Properties predicted by machine learning for known or invented materials (not calculations).

AgUF6 (space group R-3, rhombohedral) by ML-r2SCAN+U → electron mass (along c) 11 m_e
Cs4RbGaCo4Ge2Se11 (space group P-1) by ML-r2SCAN+rVV10 → distance to the next valence band of its spin 0.01 eV
V2Po (space group C2/m, monoclinic) by ML-r²SCAN → elastic constant (C12) 29 GPa
YbPdAu2 (space group Cmcm, orthorhombic) by ML-r²SCAN → Debye temperature 183 K
SrMg2Al2N4 (space group Cm) by ML-r²SCAN → mean sound speed 5.5 km/s
YMoSe3 (space group P-1, triclinic) by ML-r2SCAN+rVV10 shifted to the HSE06 gap → birefringence at long wavelengths 0.4
Al4O3(AsO4)2 (space group P-1, triclinic) by ML-HSE → estimated band gap with spin-orbit coupling 5.3 eV
Ti2V3Si (space group R-3m, rhombohedral) by ML-r²SCAN → resistivity times mean free path 12 ×10⁻¹⁶ Ω m²
Ru12Cu2P7 (space group P-6) by ML-r²SCAN → highest plasma frequency 2.8 eV
BaCaAlGeN (space group P21/m) by ML-r2SCAN+rVV10 shifted to the HSE06 gap → efficiency of an ideal solar cell 0.5 μm thick by direct absorption 10 %
ScPt2N (space group Cmcm) by ML-r²SCAN → absorption of a small sphere in water (400 to 700 nm) 13 μm²/μm³
KRbBi2Te3O9F2 (space group P-1, triclinic) by ML-HSE → birefringence 0.15
Mg2Rh5B2Sb (space group P4/mbm, tetragonal) by ML-r²SCAN → mean interband ε2 from 800 to 2500 nm 31
Li2MnHfO4 (space group I-4m2, tetragonal), at T = 300 K by ML-r²SCAN → heat capacity weighted anharmonic linewidth percent of frequency 6.1
ScTiPt2Cu2Al2 (space group P-4m2, tetragonal) by ML-r²SCAN → elastic constant (C44) 78 GPa
Na2CdGe2S6 (space group C2/m, monoclinic) by ML-r²SCAN → transverse sound speed 2.2 km/s
SrCaCdAsP (space group Cmc21), at 300 K by ML-r2SCAN+rVV10 → heat capacity weighted anharmonic linewidth percent of frequency 1.8
Hf2MoAs (space group P4/mmm) by ML-r²SCAN → interband ε2 (3 eV) 19
Hf2ScOsRu2Pt6 (space group P-1, triclinic) by ML-r²SCAN → reflectance (450 nm) 55 %
LiCu5Al4 (space group C2/m, monoclinic) by ML-r²SCAN → width of hyperbolic range 0.00 eV
IrInGe (space group P4/nmm) by ML-r²SCAN → daylight through a 10 nm film 38 %
Mg3ZnF8 (space group P42/mmc, tetragonal) by ML-r2SCAN+rVV10 → cohesive energy 4.7 eV/atom
Li3TlBi2Sb6Pd3 (space group R-3m) by ML-r²SCAN → Debye temperature of the mean phonon frequency 245 K
Zr4NbNi4P4 (space group I4/m) by ML-r²SCAN → reflectance (633 nm) 49 %